Surrogate-model predictions

Ce(111) on HfSi2(111) (C49 structure) was studied in ML-predicted r2SCAN+rVV10 (remark: this method has passed no lab check, and failed one on pairs that react), where its work of separation equals 3.06 J/m². Within ML-predicted r2SCAN+rVV10, a film of cubic Cu(111) on tetragonal ScPO4(100) (remark: this method failed a lab check: work of separation) is found to have a work of separation of 0.64 J/m². Within ML-predicted r2SCAN+rVV10, a film of cubic CoSi(100) on cubic YSb(100) is found to have a work of separation of 2.26 J/m². I4/mcm Pt3Ge(211) on P63mc InN(11-20) was studied in ML-predicted r2SCAN+rVV10 (remark: this method failed a lab check: work of separation), where its work of separation equals 2.3 J/m².